Ba2MgWO6(111)/CaAgP(10-10) heterojunction by ML-r2SCAN+rVV10 with HSE06 band edges -> valence offset (film less substrate) -4.01 eV
trigonal La2In4Cu5Ag5(10-13) surface [P-3m1] by ML-r²SCAN -> surface energy 0.98 J/m2